Surrogate-model predictions

We ran estimated DFT-HSE06 on a pair made of lithium in an interstitial position and a vacancy on the carbon sublattice in beta-SiC (remark: shallow levels aren't counted) and found that its (+/0) charge transition level above the VBM is 1.93 eV. We ran ML-estimated DFT-HSE06 on a pair made of potassium in an interstitial position and substitutional bismuth in c-Si (remark: shallow levels aren't counted) and found that its (2+/0) charge transition level above the VBM is 0.91 eV. We ran ML-predicted DFT-HSE06 on a pair made of scandium incorporated on the hafnium sublattice and germanium incorporated on the hafnium sublattice in HfZrO₄ (space group No. 7) (ordered alloy structure) (remark: shallow levels aren't counted) and found that its (+/0) charge transition level above the VBM is 0.61 eV. We ran ML-DFT-HSE06 on a pair made of fluorine in an interstitial position and molybdenum incorporated on the hafnium sublattice in o-HfO₂ (space group No. 29) (remark: shallow levels aren't counted) and found that its (2-/3-) charge transition level above the VBM is 5.26 eV. We ran estimated DFT-HSE06 on a pair made of zinc incorporated on the boron sublattice and zinc incorporated on the boron sublattice in BN (space group No. 216) and found that its complex binding energy (Zn_B[0] + Zn_B[0] ⇌ (Zn_B–Zn_B)[0], energy cost of separating the pair) is 0.48 eV. We ran surrogate DFT-HSE06 on a pair made of substitutional phosphorus and substitutional fluorine in Ge-I (remark: shallow levels aren't counted) and found that its (2+/+) charge transition level below the CBM is 0.56 eV. We ran ML-predicted DFT-HSE06 on a pair made of sulfur incorporated on the phosphorus sublattice and gallium incorporated on the indium sublattice in cubic InP (space group No. 216) and found that its complex binding energy (neutral defects, energy cost of separating the pair) is -0.03 eV. We ran surrogate DFT-HSE06 on a pair made of nitrogen in an interstitial position and zirconium incorporated on the lanthanum sublattice in hexagonal La₂O₃ (space group No. 164) and found that its complex binding energy (Zr_La[+] + Nᵢ[-] ⇌ (Zr_La–Nᵢ)[0], energy cost of separating the pair) is 0.73 eV. We ran ML-estimated DFT-HSE06 on a pair made of nickel in an interstitial position and lithium in an interstitial position in rhombohedral LaAlO₃ and found that its complex binding energy (Liᵢ[+] + Niᵢ[4+] ⇌ (Liᵢ–Niᵢ)[5+], energy cost of separating the pair) is -0.36 eV. We ran ML-predicted DFT-HSE06 on a pair made of a vacancy on the gallium sublattice and sulfur incorporated on the nitrogen sublattice in hexagonal GaN and found that its complex binding energy (neutral defects, energy cost of separating the pair) is 4.02 eV. When a pair made of nitrogen in an interstitial position and antisite oxygen on the cerium sublattice in ceria (CeO₂) is calculated with surrogate DFT-HSE06 (remark: shallow levels aren't counted), the (4-/5-) charge transition level above the VBM is 3.45 eV. We ran ML-predicted DFT-r2SCAN on diffusion of the As_O-V_O complex in Ga₂O₃ (space group No. 12) (β-phase, -1 charge state) and found that its migration barrier is 3.68 eV. When a pair made of phosphorus incorporated on the germanium sublattice and boron incorporated on the germanium sublattice in zincblende SiGe (ordered alloy structure) is calculated with ML-DFT-HSE06, the complex binding energy (B_Ge[-] + P_Ge[+] ⇌ (B_Ge–P_Ge)[0], energy cost of separating the pair) is 0.2 eV. We ran ML-estimated DFT-r2SCAN on diffusion of the Pt_C-V_C complex in TaC (space group No. 225) (rock-salt) and found that its migration barrier is 3.92 eV. When a pair made of sulfur incorporated on the oxygen sublattice and lutetium incorporated on the silicon sublattice in α-quartz SiO₂ is calculated with ML-DFT-HSE06, the complex binding energy (p-type limit, EF = Ev, energy cost of separating the pair) is 4.56 eV. When Ta on Zr's site next to interstitial vanadium (V, which isn't a vacancy) in monoclinic ZrO2 (space group P21/c) is calculated with ML-predicted DFT-HSE06, the complex binding energy (EF = Ev + Eg/2, energy cost of separating the pair) is -0.29 eV.